Surrogate-model predictions (not simulated directly):

We ran ML-r2SCAN+D3 on amorphous Ge26Te44S30 (remark: a learned potential made the glass) and found that its estimated gap without tail states is 1.24 eV.

When (SiO2)0.802(Y2O3)0.198 glass is calculated with ML-r²SCAN (remark: a learned potential made the glass), the estimated gap with tail states is 4.72 eV.

We ran ML-r2SCAN+D3 on Ga5Ge27Se68 glass (at.%) (remark: a learned potential made the glass) and found that its estimated gap without tail states is 1.66 eV.

When (SiO2)0.63(MgO)0.37 glass is calculated with ML-HSE (remark: a learned potential made the glass), the estimated gap with tail states is 5.49 eV.

We ran ML-HSE on As13Se87 glass (at.%) (remark: a learned potential made the glass) and found that its estimated gap without tail states is 2.17 eV.

When amorphous Si61Ta36Ti3 oxynitride with 10% N is calculated with ML-r²SCAN (remark: a learned potential made the glass), the estimated gap with tail states is 2.95 eV.

We ran ML-HSE on (SiO2)0.54(MgO)0.46 glass (remark: a learned potential made the glass) and found that its estimated gap with tail states is 5.42 eV.

When amorphous As62Ga5Se33 is calculated with ML-r2SCAN+D3 (remark: a learned potential made the glass), the estimated gap without tail states is 1.42 eV.

When amorphous As95Ta5 oxynitride with 40% N is calculated with ML-r²SCAN (remark: a learned potential made the glass), the estimated gap with tail states is 2.25 eV.

We ran ML-r2SCAN+D3 on As40Sb9Te33S18 glass (at.%) (remark: a learned potential made the glass) and found that its estimated gap without tail states is 1.22 eV.

When As35Sb6Te52Se7 glass (at.%) is calculated with ML-HSE (remark: a learned potential made the glass), the estimated gap without tail states is 1.36 eV.

When Ga6Si8Te77Se9 glass (at.%) is calculated with ML-r2SCAN+D3 (remark: a learned potential made the glass), the estimated gap without tail states is 0.99 eV.

When (Al2O3)0.545(MgO)0.347(La2O3)0.107 glass is calculated with ML-r²SCAN (remark: a learned potential made the glass), the estimated gap with tail states is 3.99 eV.

When Ga9As49Te28Se14 glass (at.%) is calculated with ML-r2SCAN+D3 (remark: a learned potential made the glass), the estimated gap without tail states is 1.20 eV.

We ran ML-r²SCAN on (La2O3)0.368(SiO2)0.496(Al2O3)0.135 glass (remark: a learned potential made the glass) and found that its estimated gap with tail states is 4.43 eV.

When Si0.56Mg0.44O1.022N0.359 glass is calculated with ML-r²SCAN (remark: a learned potential made the glass), the estimated gap with tail states is 3.38 eV.

When Si11Sb15Te38S36 glass (at.%) is calculated with ML-HSE (remark: a learned potential made the glass), the estimated gap without tail states is 1.74 eV.

When amorphous Sb30Si28Te42 is calculated with ML-HSE (remark: a learned potential made the glass), the estimated gap without tail states is 1.39 eV.

When Ge17Sb19Te55S9 glass (at.%) is calculated with ML-r2SCAN+D3 (remark: a learned potential made the glass), the estimated gap without tail states is 1.04 eV.

We ran ML-r²SCAN on amorphous SiO$_{2}$-La$_{2}$O$_{3}$ (molar ratio 87:13) (remark: a learned potential made the glass) and found that its estimated gap with tail states is 4.52 eV.

When Ga14Ge9As26S51 glass (at.%) is calculated with ML-r2SCAN+D3 (remark: a learned potential made the glass), the estimated gap without tail states is 1.82 eV.

We ran ML-r²SCAN on amorphous Si52La43Ti5 oxide (remark: a learned potential made the glass) and found that its estimated gap with tail states is 3.92 eV.

When Ti0.49La0.27Si0.24O0.992N0.582 glass is calculated with ML-r²SCAN (remark: a learned potential made the glass), the estimated gap with tail states is 2.32 eV.

We ran ML-HSE on Si0.77Y0.16Ti0.07O1.444N0.317 glass (remark: a learned potential made the glass) and found that its estimated gap with tail states is 3.80 eV.

We ran ML-HSE on Si0.53Al0.41Ti0.06O0.974N0.548 glass (remark: a learned potential made the glass) and found that its estimated gap with tail states is 3.37 eV.

We ran ML-r2SCAN+D3 on Si11Se48S41 glass (at.%) (remark: a learned potential made the glass) and found that its estimated gap without tail states is 2.01 eV.

When amorphous Te69Ta27Al4 oxide is calculated with ML-HSE (remark: a learned potential made the glass), the estimated gap with tail states is 3.62 eV.

When amorphous SiO$_{2}$-Sc$_{2}$O$_{3}$-TiO$_{2}$ (molar ratio 78.9:14.3:6.9) is calculated with ML-HSE (remark: a learned potential made the glass), the estimated gap with tail states is 5.03 eV.

We ran ML-r²SCAN on (SiO2)0.626(Sc2O3)0.227(TiO2)0.147 glass (remark: a learned potential made the glass) and found that its estimated gap with tail states is 3.37 eV.

When As42Se21S37 glass (at.%) is calculated with ML-r2SCAN+D3 (remark: a learned potential made the glass), the estimated gap without tail states is 1.89 eV.

When amorphous Sb27Ge9Se64 is calculated with ML-HSE (remark: a learned potential made the glass), the estimated gap without tail states is 2.00 eV.

We ran ML-HSE on Si23As12Te65 glass (at.%) (remark: a learned potential made the glass) and found that its estimated gap without tail states is 1.61 eV.